formula	space group	case	method	remark	formation energy for E$_{F}$ in the middle of the band gap [eV]
CaCdSe$_{2}$	P3m1, No. 156	calcium-on-cadmium antisite defect, growth conditions giving the lowest defect formation energy	ML-r²SCAN+rVV10 with HSE06 band edges	further charges may be stable	0.35